Surrogate-model predictions

## Nb(110) coating on Mg-terminated KMgF3(001)
ML-estimated r2SCAN+rVV10 results
remark: this method failed a lab check: a work of adhesion's change between two substrates
W_sep: 0.6 J m-2

## Y5Si3(10-10) (P6_3/mcm)/Hf2Ge(101) (I4/mcm) junction
ML-estimated r2SCAN+rVV10 results
W_sep: 3 J m-2

## Ag2ZnSnS4(001) (I-42m)/Cs2PbCl6(100) (Fm-3m) junction
ML-estimated r2SCAN+rVV10 results
W_sep: 0.4 J m-2

## CoAl(110) coating on Zr-terminated SrZrO3(101)
ML-estimated r2SCAN+rVV10 results
remark: this method failed a lab check: a work of adhesion's change between two substrates
W_sep: 1.7 J m-2

## P6/mmm NbAu2(10-11) on P3121 BeF2(10-10)
ML-estimated r2SCAN+rVV10 results
remark: this method failed a lab check: work of separation
W_sep: 1 J m-2

## MgB2(10-10) (P6/mmm)/Sn(101) (I4_1/amd) junction
ML-estimated r2SCAN+rVV10 results
W_sep: 2.3 J m-2

## P-6m2 TaN(10-10) on P63/mmc Mo2GaC(10-12)
ML-estimated r2SCAN+rVV10 results
W_sep: 2.6 J m-2

## BeTe(111)A (F-43m)/Mg2Sn(111) (Fm-3m) junction
ML-estimated r2SCAN+rVV10 results
W_sep: 0.8 J m-2

## Cmcm MgTi2O5(001) on Pmc21 AlGaN2(100) [wurtzite (11-20)]
ML-estimated r2SCAN+rVV10 results
W_sep: 1.5 J m-2

## Cmcm ZrSi2(010) on P6/mmm YCu5(0001)
ML-estimated r2SCAN+rVV10 results
W_sep: 3.7 J m-2

## VN(100) (Fm-3m)/CuI(110) (F-43m) junction
ML-estimated r2SCAN+rVV10 results
remark: this method failed a lab check: work of separation
W_sep: 0.6 J m-2

## VB(010) (Cmcm)/Ti2O(10-10) (P-3m1) junction
ML-estimated r2SCAN+rVV10 results
W_sep: 5.3 J m-2

## Ti2O(0001) (P-3m1)/NbGe2(0001) (P6_222) junction
ML-estimated r2SCAN+rVV10 results
W_sep: 4.8 J m-2

## Ir2Si(100) (Pnma)/CuAu3(100) (Pm-3m) junction
ML-estimated r2SCAN+rVV10 results
W_sep: 3.6 J m-2

## MoN(10-10) (P6_3mc)/Ti3InN(100) (Pm-3m) junction
ML-estimated r2SCAN+rVV10 results
W_sep: 4.3 J m-2

## R32 Ni3Se2(10-11) on Pbcm PbO(100)
ML-estimated r2SCAN+rVV10 results
remark: this method failed a lab check: work of separation
W_sep: 0.3 J m-2